| Crystal | Symmetry | Functional | Remark | Maximum zone-center phonon frequency (no LO-TO splitting) [1/cm] |
|---|---|---|---|---|
| Na2Ca2TaPO8 | No. 17 | ML-DFT-r2SCAN | without LO-TO splitting | 1040 |
| Ti11O14 | No. 1 | ML-r2SCAN+U | without LO-TO splitting | 630 |